Estimates, from a fitted model

compound | ML-estimated enthalpy of formation from the elements [eV per atom]
NbAl0.8Cu1.2: -0.27
Te2Mn6O15: -1.75
SrYCrPO8: -2.85
H9Pb5O2: -0.13
DyFO: -4.22
LiV3P6O23: -2.41
N3B2: -0.72
K17Si4: -0.06